Machine-learning estimates, not calculations

[ML-estimated r2SCAN+rVV10] LaZn(110) [Pm-3m]/Mg₂Ge(110) [Fm-3m] interface (remark: this method failed a lab check: work of separation): work of separation (WoS) = 1.7 J/m^2
[ML-estimated r2SCAN+rVV10] Ga₄GeO₈(001) [C2/m]/Ba₂ZrO₄(110) [I4/mmm] interface: work of separation (WoS) = 1.4 J/m^2
[ML-estimated r2SCAN+rVV10] Mg(0001) on Ta-ended Ta2AlC(0001) (211 MAX structure) (remark: this method has passed no lab check, and failed one on pairs that react): interfacial cleavage energy = 3.1 J/m^2
[ML-estimated r2SCAN+rVV10] CoSi₂(110) [Fm-3m]/NaLuS₂(10-14) [R-3m] interface (remark: this method failed a lab check: work of separation): work of separation (WoS) = 0.9 J/m^2
[ML-estimated r2SCAN+rVV10] Ce(001)/Al₂O₃(11−20) (corundum structure) interface (remark: this method failed a lab check: a work of adhesion's change between two substrates): interfacial cleavage energy = 1.8 J/m^2
[ML-estimated r2SCAN+rVV10] Sb₂TeSe₂(0001) [R3m]/RuGa₂(001) [Fddd] interface: work of separation (WoS) = 1 J/m^2
[ML-estimated r2SCAN+rVV10] Fe(110) on TiSi(110) (FeB structure) (remark: this method has passed no lab check, and failed one on pairs that react): interfacial cleavage energy = 3.5 J/m^2
[ML-estimated r2SCAN+rVV10] Pnnm NiSb2(101) on C2/m Pt3Si(110): work of separation (WoS) = 2 J/m^2
[ML-estimated r2SCAN+rVV10] Co(0001) [P6₃/mmc]/CuSe₂(101) [Pnnm] interface: work of separation (WoS) = 2.4 J/m^2
[ML-estimated r2SCAN+rVV10] MoS₂(0001) [R3m]/RbSmO₂(0001) [R-3m] interface: work of separation (WoS) = 0.3 J/m^2
[ML-estimated r2SCAN+rVV10] P42/mnm TaO2(110) on P-3m1 MgAl2C2(0001) (remark: this method failed a lab check: work of separation): work of separation (WoS) = 1.6 J/m^2
[ML-estimated r2SCAN+rVV10] Pm-3m MgAu(100) on Fm-3m TiC(100): work of separation (WoS) = 1.9 J/m^2
[ML-estimated r2SCAN+rVV10] Tm(0001) [P6₃/mmc]/Ir(110) [Fm-3m] interface: work of separation (WoS) = 5.5 J/m^2
[ML-estimated r2SCAN+rVV10] Fe₃Al₂Si₄(001) [Cmcm]/Tm(10-10) [P6₃/mmc] interface: work of separation (WoS) = 3.7 J/m^2
[ML-estimated r2SCAN+rVV10] Zr(0001) [P6₃/mmc]/ZrTe(10-10) [P-6m2] interface: work of separation (WoS) = 2.3 J/m^2
[ML-estimated r2SCAN+rVV10] V₃Si(100) [Pm-3n]/ScAuSn(110) [F-43m] interface (remark: this method failed a lab check: work of separation): work of separation (WoS) = 2.9 J/m^2